an ML model of a dielectric-dependent hybrid with spin–orbit coupling predicts that the KSbO₃/NaTaO₃ heterojunction, pseudomorphic on PbZr₀.₂₅Ge₀.₇₅O₃(001) (remark: this method failed a lab check) has a band offset CBM(second layer) − CBM(first layer) of 3.07 eV.